| formula | theory | remark | hole barrier from the first layer into the second [eV] |
|---|---|---|---|
| β-Al<sub>1.25</sub>In<sub>0.5</sub>Ga<sub>0.25</sub>O<sub>3</sub>/β-Al<sub>0.25</sub>In<sub>0.25</sub>Ga<sub>1.5</sub>O<sub>3</sub> interface on a (−201) β-Al<sub>0.75</sub>Ga<sub>1.25</sub>O<sub>3</sub> substrate | an ML model of a dielectric-dependent hybrid with spin–orbit coupling | this method failed a lab check | 0.0 |
| β-AlGaO3/β-Ga2O3 on β-Al0.25Ga1.75O3(001) | an ML model of a dielectric-dependent hybrid with spin–orbit coupling | this method failed a lab check | -0.1 |
| KNbO3/PbSn0.25Ti0.75O3 on K0.5Ag0.5NbO3(001) | an ML model of a dielectric-dependent hybrid with spin–orbit coupling | this method failed a lab check | -0.8 |
| Sr<sub>0.5</sub>Pb<sub>0.5</sub>TiO<sub>3</sub>/KNb<sub>0.5</sub>Sb<sub>0.5</sub>O<sub>3</sub> interface on a (001) Ba<sub>0.5</sub>Pb<sub>0.5</sub>GeO<sub>3</sub> substrate | an ML model of a dielectric-dependent hybrid with spin–orbit coupling | this method failed a lab check | 1.6 |
| NaTaO3/YLuO3 on BaTiO3(001) | an ML model of a dielectric-dependent hybrid with spin–orbit coupling | this method failed a lab check | -0.4 |
| La0.5Y0.5ScO3/NaSbO3 on LSAT(001) | an ML model of a dielectric-dependent hybrid with spin–orbit coupling | this method failed a lab check | 1.0 |
| YInO<sub>3</sub>/BiGaO<sub>3</sub> interface on a (001) Ba<sub>0.5</sub>Sr<sub>0.5</sub>TiO<sub>3</sub> substrate | an ML model of a dielectric-dependent hybrid with spin–orbit coupling | this method failed a lab check | -0.8 |
| β-Al<sub>0.5</sub>In<sub>0.25</sub>Ga<sub>1.25</sub>O<sub>3</sub>/β-(Al<sub>0.375</sub>Ga<sub>0.625</sub>)<sub>2</sub>O<sub>3</sub> interface on a (−201) β-Al<sub>0.25</sub>Ga<sub>1.75</sub>O<sub>3</sub> substrate | an ML model of a dielectric-dependent hybrid with spin–orbit coupling | this method failed a lab check | 0.3 |
| Ba0.5Sr0.5HfO3/SrHf0.5Sn0.5O3 on LSAT(001) | an ML model of a dielectric-dependent hybrid with spin–orbit coupling | this method failed a lab check | 0.4 |
| β-Al<sub>0.5</sub>In<sub>0.5</sub>GaO<sub>3</sub>/β-(Al<sub>0.25</sub>Ga<sub>0.75</sub>)<sub>2</sub>O<sub>3</sub> interface on a (001) β-Ga<sub>2</sub>O<sub>3</sub> substrate | an ML model of a dielectric-dependent hybrid with spin–orbit coupling | this method failed a lab check | 0.2 |
| β-(Al<sub>0.375</sub>Ga<sub>0.625</sub>)<sub>2</sub>O<sub>3</sub>/β-Al<sub>1.25</sub>In<sub>0.25</sub>Ga<sub>0.5</sub>O<sub>3</sub> interface on a (001) β-Al<sub>0.75</sub>In<sub>0.5</sub>Ga<sub>0.75</sub>O<sub>3</sub> substrate | an ML model of a dielectric-dependent hybrid with spin–orbit coupling | this method failed a lab check | 0.2 |
| KTa0.5Nb0.5O3/NaNbO3 on NaNbO3(001) | an ML model of a dielectric-dependent hybrid with spin–orbit coupling | this method failed a lab check | 0.1 |